Calculated results with some random noise added

1. α-Al2O3, Y on Al's site next to Zr on Al's site: approximate HSE06 (remark: some electrons of Y_Al–Zr_Al(-2) may be the host's own) binding energy of the -2 complex 0.93 eV
2. m-HfO2, scandium at a hafnium site paired with strontium in place of one hafnium atom: approximate HSE06 (remark: the host may rearrange around Sc_Hf–Sr_Hf(0); the host may rearrange around Sc_Hf(+1); the host may rearrange around Sr_Hf(+2)) complex binding energy with E_F at the host's own trapped hole's level -0.1 eV
3. silicon, Ga_Si-Sn_Si complex: approximate HSE06 binding energy of the pair in charge state 0 0.4 eV
4. 4H-SiC, nearest-neighbor pair of a beryllium atom occupying a silicon site and boron substituting for silicon: approximate HSE06 stabilization energy of the pair in B_Si(-1) + Be_Si(0) → B_Si–Be_Si(-1) 0.65 eV